All results below come from a machine-learned surrogate that estimates what the named method would give; none is a calculation or measurement. Some random noise has been added.

The cluster binding energy (isolated neutral vacancy and dopants minus the neutral cluster) for a monovacancy with two N and one Sn substituted in its first shell in Si, according to ML-HSE06, is 6.2 eV.
For a system consisting of a defect pair in Ge (Fd-3m) with W occupying one Ge site next to the Cr interstitial (remark: all defects neutral), the ML-HSE06 defect-defect binding energy is 2.5 eV.
In ML-HSE06, the trapping energy (energy released when the neutral cluster binds one more neutral interstitial) associated with the W_i defect trapped by a single N2V defect in germanium is 4.6 eV.
For the binding energy (separated minus paired, all defects neutral) of the Mo_i defect and P on the Ge sublattice in adjacent positions in the germanium lattice, ML-HSE06 yields 0.6 eV.
The ML-HSE06 result for the binding energy of Si (Fd-3m) with the Nb interstitial sitting right next to one Cu atom in an interstitial position (remark: all defects neutral) is 0.8 eV.
With ML-HSE06, the pair binding energy (energy of the isolated neutral defects minus that of the neutral pair) for Ga on a host lattice site and the Li-on-Ge substitution in adjacent positions in the germanium lattice is about 0.5 eV.
Within ML-HSE06, the pair binding strength (energy by which the neutral pair lies below its separate neutral constituents) for a defect pair in SiGe, ordered as zinc blende (the real alloy is random) with Mg on the Si sublattice next to the B interstitial comes to about 1.8 eV.
With exchange and correlation described by ML-HSE06, the binding energy (separated minus paired, all defects neutral) for one Ag atom in an interstitial position and one Sn atom in place of a host Ge atom side by side in Ge is 0.37 eV.
When a complex of interstitial Sc and the Ni_i defect at nearest-neighbour separation in Si (Fd-3m) is treated with ML-HSE06, the neutral-state binding energy is 0.59 eV.
ML-HSE06 puts the neutral complex binding energy for a complex of substitutional Pd and Ru on a host lattice site at nearest-neighbour separation in Ge at 0.1 eV.
The ML-HSE06 value of the pair binding energy for Sn occupying one Ge site and Br substituting for Ge in adjacent positions in the germanium lattice (remark: all defects neutral) is about 0.5 eV.
With exchange and correlation described by ML-HSE06, the cluster binding energy (isolated neutral vacancy and dopants minus the neutral cluster) for the Te3SnV cluster in Ge (Fd-3m) is 7.25 eV.
As for the 1NN complex of Se occupying one Si site with the Cr_i defect in SiGe, the neutral-state binding energy with ML-HSE06 comes out at 0.28 eV.
For reference, the ML-HSE06 neutral complex binding energy for the O_i defect as a nearest neighbour of a substitutional Ni atom in Ge (Fd-3m) is 0.2 eV.
